# Predictions of a model fitted to DFT (not simulated directly)

ML-r2SCAN+rVV10 with HSE06 band edges run on fcc silver(110) contact on hexagonal sodium arsenide (0001) (remark: this method failed a lab check) finished: electron barrier height = -0.10 eV